Surrogate-model predictions

crystal & case & functional & remark & result \\
\hline
B3 AlAs & Te_As-Ta_Al pair & estimated HSE06 & shallow levels aren't counted & E_CBM - E(+2/+1) 1.33 eV \\
monoclinic HfO2 & Co_i migration, +1 charge state & ML-estimated HSE06 & - & migration barrier 3.02 eV \\